Approximate values from a learned model for materials that may not exist:

[ML-r²SCAN] tetragonal ScPd5As (P4/mmm, #123): enthalpy of formation = -0.72 eV/atom